Surrogate-model predictions

## Pmn2₁ Cu₂ZnSiS₄ (010) with a P6₃/mmc Ru (0001) overlayer
surrogate r²SCAN+rVV10 results
remark: this method failed a lab check: work of separation
work of separation: 1.67 J m⁻²

## Pnma Sr₂Si (001) with a Pm3̄m TiRe (100) overlayer
surrogate r²SCAN+rVV10 results
remark: this method failed a lab check: work of separation
work of separation: 2.67 J m⁻²

## P63/mmc Cd(0001) on R-3m CuRhO2(01-12)
surrogate r²SCAN+rVV10 results
remark: this method failed a lab check: work of separation
work of separation: 1.38 J m⁻²

## P-421c Pd4Se(100) on Fm-3m Cu(111)
surrogate r²SCAN+rVV10 results
work of separation: 3.36 J m⁻²

## Fddd SrN6(011) on P-4m2 InGaAs2(112) [zincblende (110)]
surrogate r²SCAN+rVV10 results
work of separation: 0.61 J m⁻²

## P4/mmm CoPt (001) with a P4₂/n Nb₃Si (100) overlayer
surrogate r²SCAN+rVV10 results
work of separation: 4.72 J m⁻²

## Fm3̄m K₂O (110) with a P4/mmm MnIr (110) overlayer
surrogate r²SCAN+rVV10 results
remark: this method failed a lab check: work of separation
work of separation: 1.59 J m⁻²

## Pm-3m CoAl(110) on P6/mmm NbAu2(10-10)
surrogate r²SCAN+rVV10 results
work of separation: 4.12 J m⁻²

## Fm-3m InTe(100) on Fm-3m YH2(110)
surrogate r²SCAN+rVV10 results
work of separation: 1.46 J m⁻²

## Cd(0001) on ZrO2-ended BaZrO3(001) (cubic perovskite structure)
surrogate r²SCAN+rVV10 results
remark: this method failed a lab check: a work of adhesion's change between two substrates
work of separation: 0.66 J m⁻²

## P6₃/mmc Li₃P (0001) with a Pm3̄m RuAl (111) overlayer
surrogate r²SCAN+rVV10 results
remark: this method failed a lab check: work of separation
work of separation: 3.17 J m⁻²

## P6₃/mmc V₂GaC (0001) with a P6₃/mmc Ti₃Al (0001) overlayer
surrogate r²SCAN+rVV10 results
work of separation: 5.16 J m⁻²

## Y (0001) bonded to HfO₂ (101) (tetragonal zirconia type)
surrogate r²SCAN+rVV10 results
remark: this method failed a lab check: a work of adhesion's change between two substrates
work of separation: 2.13 J m⁻²

## P-3m1 Co2AlSi2(0001) on Fm-3m Li2O(111)
surrogate r²SCAN+rVV10 results
remark: this method failed a lab check: work of separation
work of separation: 0.49 J m⁻²

## R3̄ ZnTiO₃ (0001) with an Im3̄m W (111) overlayer
surrogate r²SCAN+rVV10 results
remark: this method failed a lab check: work of separation
work of separation: 2.28 J m⁻²

## Fm-3m Na2S(110) on R-3m NiBr2(0001)
surrogate r²SCAN+rVV10 results
work of separation: 0.26 J m⁻²